Machine-learning estimates, not calculations

Within estimated HSE06, Ru diffusing interstitially in 4H-SiC in P6₃mc, #186 (1+ charge state) is found to have a migration barrier of 2.4 eV.
Within surrogate HSE06, the W-Ga pair (W_Al–Ga_Al) in 2H-AlN is found to have a complex binding energy for Ga_Al× + W_Al• -> (Ga_Al-W_Al)• (isolated defects minus complex) of -0.04 eV.
Within estimated HSE06, In on Mg's site next to a vacancy of Mg in MgO in Fm-3m (remark: shallow levels aren't counted) is found to have a (2+/+) level relative to the valence band maximum of 0.02 eV.
The Re-In pair (Re_Ga–In_Ga) in zincblende GaP in F4̄3m, #216 was studied in surrogate HSE06, where its complex binding energy for In_Ga× + Re_Ga× -> (In_Ga-Re_Ga)× (isolated defects minus complex) equals 0.11 eV.
The Li-Ta pair (Liᵢ–Ta_Zn) in B4 ZnO was studied in ML-predicted HSE06, where its complex binding energy for Ta_Zn••• + Liᵢ• -> (Ta_Zn-Liᵢ)•••• (isolated defects minus complex) equals -1.35 eV.
The W-Lu pair (W_Al–Lu_La) in rhombohedral perovskite AlLaO₃ was studied in estimated HSE06 (remark: shallow levels aren't counted), where its (3+/2+) level relative to the valence band maximum equals 2.9 eV.
Within ML-HSE06, Br migration by the interstitial mechanism in YOF in R-3m (rhombohedral, charge +1) is found to have a migration barrier of 1.26 eV.
W diffusing interstitially in zincblende GaAs in F4̄3m, #216 (2+ charge state) was studied in surrogate r2SCAN, where its migration barrier equals 1.4 eV.
Within ML-r2SCAN, He diffusing interstitially in fluorite-type CoSi₂ in Fm3̄m, #225 is found to have a migration barrier of 0.33 eV.
Within ML-HSE06, the I-Ca pair (I_O–Ca_Al) in sapphire (Al₂O₃) (remark: shallow levels aren't counted) is found to have a (2+/+) level relative to the valence band maximum of 1.14 eV.
Ba on Hf's site next to a vacancy of Hf in HfZrO4 in Pc (an ordered alloy) was studied in estimated HSE06, where its complex binding energy for EF at midgap (isolated defects minus complex) equals -0.34 eV.
The complex formed by a vanadium interstitial and Ga on the Hf site in zircon-type HfSiO₄ was studied in ML-estimated HSE06, where its complex binding energy for Ga_Hf′ + vanadiumᵢ•• -> (Ga_Hf-vanadiumᵢ)• (isolated defects minus complex) equals 1.83 eV.